Estimates from a network trained on simulations for materials that may not exist

amorphous Hf0.6Ga0.4O1.1N0.47 on GaN by ML-r2SCAN with hybrid band edges (remark: a learned potential made the glass; this method failed a lab check) -> conduction band offset (CBO, Hf0.6Ga0.4O1.1N0.47 minus GaN) 1.08 eV
Cu2MgIn2S5 in I-42d, No. 122, (102) surface plane by ML-r2SCAN+rVV10 -> ionization potential (IP) 5.25 eV
IrHfSi6 in P4/mmm, No. 123 by ML-r²SCAN -> plasma frequency ωp 4.06 eV
Bi dissolved in Pt at 850 K by ML-r²SCAN -> free energy of grain boundary segregation -0.66 eV
LaRh2Ge in Cmcm, No. 63, neutral missing La atom, lanthanum chemical potential at its upper limit by ML-r²SCAN -> E_f 4.60 eV
CoSn on amorphous SiO2 by ML-r²SCAN (remark: a learned potential made the glass; this method failed a lab check) -> gate electrode EWF 4.34 eV
Ba2DySbO6 in Fm-3m, No. 225 by ML-r²SCAN -> εs 21.4
In0.125Ga0.875As0.25P0.75/Al0.125Ga0.875As0.5P0.5 on Al0.625Ga0.375As(001) by ML-HSE06 + SOC (remark: this method failed a lab check) -> valence band offset (In0.125Ga0.875As0.25P0.75 relative to Al0.125Ga0.875As0.5P0.5) -0.03 eV